Estimated by a model fitted to DFT

## LiTaO3(11−20) covered by CoAl(110)
ML-r2SCAN+rVV10 results
remark: this method failed a lab check: a work of adhesion's change between two substrates
ideal work of separation: 1.39 J/m²

## rhombohedral PtCoO2(01-12)/cubic PrHg(110)
ML-r2SCAN+rVV10 results
ideal work of separation: 2.77 J/m²

## Pnma K2SO4(100) on R-3m AgScO2(0001)
ML-r2SCAN+rVV10 results
ideal work of separation: 0.97 J/m²

## F-43m GaP(110) on F-43m ZnTe(110)
ML-r2SCAN+rVV10 results
ideal work of separation: 0.22 J/m²

## Pnnm CuSe2(010) on C2/c Cu6Sn5(001)
ML-r2SCAN+rVV10 results
ideal work of separation: 1 J/m²

## P6322 Ni3N(11-21) on I-42m Ag2BaGeS4(110)
ML-r2SCAN+rVV10 results
remark: this method failed a lab check: work of separation
ideal work of separation: 1.74 J/m²

## F-43m ZnS(111)B on Fm-3m Ar(111)
ML-r2SCAN+rVV10 results
ideal work of separation: 0.13 J/m²

## Be(0001) on C(001) (diamond structure)
ML-r2SCAN+rVV10 results
remark: this method failed its lab check
ideal work of separation: 2.96 J/m²